Formula & Theory & Remark & Equilibrium contact angle [°] \\
\hline
Cu(001) on Cu2O(111) (cuprite structure) & ML-r2SCAN+rVV10 & this method failed a lab check & 85 \\
B-terminated W₂B(001)/Ta(110) interface & ML-r2SCAN+rVV10 & this method failed a lab check & 21 \\
Sr-terminated SrHfO₃(010)/NiAl(110) interface & ML-r2SCAN+rVV10 & this method failed a lab check & 116 \\
CuAu(101) on Nb2O5(111) (B-type pentoxide structure) & ML-r2SCAN+rVV10 & this method failed a lab check & 118 \\
4H-structured SiC(10−10)/CoAl(110) interface & ML-r2SCAN+rVV10 & this method failed a lab check & 78 \\
LiTaO₃(10−10)/Sb(0001) interface & ML-r2SCAN+rVV10 & this method failed a lab check & 89 \\
K(110) on O-ended PdCoO2(0001) (delafossite structure) & ML-r2SCAN+rVV10 & this method failed a lab check & 0 \\
Zr(0001) on Mo2N(001) (anti-anatase structure) & ML-r2SCAN+rVV10 & this method failed a lab check & 0 \\
Al-terminated Nb₂AlC(0001)/Ga(010) interface & ML-r2SCAN+rVV10 & this method failed a lab check & 37 \\
TiSi-terminated Ti₅Si₃(0001)/Bi(0001) interface & ML-r2SCAN+rVV10 & this method failed a lab check & 0 \\
NiGe(011)/Sb(0001) interface & ML-r2SCAN+rVV10 & this method failed a lab check & 0 \\
Pt3Sn(111) on ZrO2(100) (polar orthorhombic hafnia structure) & ML-r2SCAN+rVV10 & this method failed a lab check & 114 \\
Ta₂C(01−11)/Ni(111) interface & ML-r2SCAN+rVV10 & this method failed a lab check & 41 \\
LiCl(001)/Tl(0001) interface & ML-r2SCAN+rVV10 & this method failed a lab check & 116 \\
Ir(111) on YVO4(110) (zircon structure) & ML-r2SCAN+rVV10 & this method failed a lab check & 132 \\
Si-terminated La₂SiO₅(010)/Sn(100) interface & ML-r2SCAN+rVV10 & this method failed a lab check & 96 \\
W₂B(101)/Mg(0001) interface & ML-r2SCAN+rVV10 & this method failed a lab check & 0 \\
Ta-terminated Ta₂N(10−11)/Sn(100) interface & ML-r2SCAN+rVV10 & this method failed a lab check & 0 \\
Ta₂O₅(111)/Ta(110) interface & ML-r2SCAN+rVV10 & this method failed a lab check & 100 \\
Bi(0001) on BaO-ended BaZrO3(001) (cubic perovskite structure) & ML-r2SCAN+rVV10 & this method failed a lab check & 82 \\
InTaO₄(010)/CoAl(110) interface & ML-r2SCAN+rVV10 & this method failed a lab check & 112 \\
InTaO₄(−111)/NiAl(110) interface & ML-r2SCAN+rVV10 & this method failed a lab check & 109 \\
Nb₂C(01−12)/Sc(0001) interface & ML-r2SCAN+rVV10 & this method failed a lab check & 0 \\
Cd(0001) on AlF3(11−20) (rhombohedral trifluoride structure) & ML-r2SCAN+rVV10 & this method failed a lab check & 121 \\